Estimated by a model fitted to DFT

Within surrogate r2SCAN+rVV10, cubic GeTe(100) on a tetragonal PbTiO3(210) substrate is found to have an ideal work of separation (W_sep) of 0.9 J m-2.
Within surrogate r2SCAN+rVV10, hexagonal Zn(0001) on a zinc-blende BeTe(111)A substrate (remark: this method failed a lab check: work of separation) is found to have an ideal work of separation (W_sep) of 0.5 J m-2.
P-3m1 CaMg2Bi2(10-11) on R-3m Bi2Se3(0001) was studied in surrogate r2SCAN+rVV10, where its ideal work of separation (W_sep) equals 0.3 J m-2.
Within surrogate r2SCAN+rVV10, cubic GaAs(100) on a cubic CaSe(100) substrate is found to have an ideal work of separation (W_sep) of 0.7 J m-2.
Within surrogate r2SCAN+rVV10, Fm-3m SnF3(111) on Pnma BaCO3(001) is found to have an ideal work of separation (W_sep) of 0.7 J m-2.
Nb(110) on CoSi2(110) (fluorite structure) was studied in surrogate r2SCAN+rVV10 (remark: this method has passed no lab check, and failed one on pairs that react), where its separation work equals 4.2 J m-2.
Within surrogate r2SCAN+rVV10, tetragonal BaTiO3(100) on an orthorhombic SrZnO2(001) substrate is found to have an ideal work of separation (W_sep) of 1.9 J m-2.
Within surrogate r2SCAN+rVV10, cubic LaCd(100) on an orthorhombic Sr3As4(110) substrate (remark: this method failed a lab check: work of separation) is found to have an ideal work of separation (W_sep) of 2.2 J m-2.
I4/m Nb4N5(100) on Cmcm ZrSi(010) was studied in surrogate r2SCAN+rVV10, where its ideal work of separation (W_sep) equals 2 J m-2.
β-Mo2N(100) on a tetragonal Fe2B(101) substrate was studied in surrogate r2SCAN+rVV10, where its ideal work of separation (W_sep) equals 3.8 J m-2.
hexagonal AlB2(10-11) on a rhombohedral NiS(11-20) substrate was studied in surrogate r2SCAN+rVV10, where its ideal work of separation (W_sep) equals 2 J m-2.
tetragonal MoO2(100) on an orthorhombic Ta3N5(110) substrate was studied in surrogate r2SCAN+rVV10 (remark: this method failed a lab check: work of separation), where its ideal work of separation (W_sep) equals 1.3 J m-2.
Within surrogate r2SCAN+rVV10, orthorhombic Cr3C2(001) on a cubic ZnSe(100) substrate (remark: this method failed a lab check: work of separation) is found to have an ideal work of separation (W_sep) of 2.3 J m-2.
C2/m CoGe(001) on P63/mmc Er(10-10) was studied in surrogate r2SCAN+rVV10, where its ideal work of separation (W_sep) equals 4.1 J m-2.
tetragonal CuAu(101) on a TaN(11-20) (P-62m) substrate was studied in surrogate r2SCAN+rVV10, where its ideal work of separation (W_sep) equals 1.9 J m-2.
P63/mmc Er(0001) on I4/mcm CuAl2(110) was studied in surrogate r2SCAN+rVV10, where its ideal work of separation (W_sep) equals 2.9 J m-2.
L12 VIr3(111) on an orthorhombic Sr2Ge(010) substrate was studied in surrogate r2SCAN+rVV10 (remark: this method failed a lab check: work of separation), where its ideal work of separation (W_sep) equals 2.7 J m-2.
Within surrogate r2SCAN+rVV10, FeB-type ZrGe(110) on a hexagonal Ti2AlC(0001) substrate is found to have an ideal work of separation (W_sep) of 3.3 J m-2.
Within surrogate r2SCAN+rVV10, Ir(111) on TiSi2(010) (C49 type) (remark: this method has passed no lab check, and failed one on pairs that react) is found to have a separation work of 4.6 J m-2.
Within surrogate r2SCAN+rVV10, tetragonal Zr3Te(101) on an orthorhombic KAuO2(010) substrate (remark: this method failed a lab check: work of separation) is found to have an ideal work of separation (W_sep) of 1.9 J m-2.
Within surrogate r2SCAN+rVV10, Fm-3m Pt(100) on I41/amd YSi2(001) is found to have an ideal work of separation (W_sep) of 5.9 J m-2.
Within surrogate r2SCAN+rVV10, rock-salt MgO(100) on an anti-Ruddlesden–Popper Ca4Bi2O(001) substrate is found to have an ideal work of separation (W_sep) of 0.5 J m-2.
tetragonal HfH2(101) on an orthorhombic AlInN2(110) [wurtzite (10-10)] substrate was studied in surrogate r2SCAN+rVV10 (remark: this method failed a lab check: work of separation), where its ideal work of separation (W_sep) equals 2.5 J m-2.
Within surrogate r2SCAN+rVV10, AuCu3-type TmIn3(100) on an orthorhombic ScSi(111) substrate is found to have an ideal work of separation (W_sep) of 1.9 J m-2.
cubic ZrRu(110) on a half-Heusler HoNiSb(110) substrate was studied in surrogate r2SCAN+rVV10 (remark: this method failed a lab check: work of separation), where its ideal work of separation (W_sep) equals 3.1 J m-2.
Within surrogate r2SCAN+rVV10, orthorhombic Sr2Nb2O7(010) on a cubic Rb2Se(110) substrate is found to have an ideal work of separation (W_sep) of 0.7 J m-2.
Within surrogate r2SCAN+rVV10, tetragonal Cu2ZnSnSe4(100) on a cubic SrTiO3(100) substrate is found to have an ideal work of separation (W_sep) of 0.4 J m-2.
orthorhombic Ru2Si(100) on an orthorhombic CuSbS2(001) substrate was studied in surrogate r2SCAN+rVV10 (remark: this method failed a lab check: work of separation), where its ideal work of separation (W_sep) equals 2.8 J m-2.
Within surrogate r2SCAN+rVV10, P41212 Ti5Si4(001) on R-3m Pt3Te4(0001) is found to have an ideal work of separation (W_sep) of 1.8 J m-2.
Within surrogate r2SCAN+rVV10, Fm-3m YP(100) on P-62m SrP(10-10) (remark: this method failed a lab check: work of separation) is found to have an ideal work of separation (W_sep) of 1 J m-2.
Within surrogate r2SCAN+rVV10, hexagonal Ti2InN(0001) on a hexagonal SrAg5(10-10) substrate is found to have an ideal work of separation (W_sep) of 2.9 J m-2.
P42/mnm RuO2(110) on I4/mcm CoSn2(100) was studied in surrogate r2SCAN+rVV10, where its ideal work of separation (W_sep) equals 1.7 J m-2.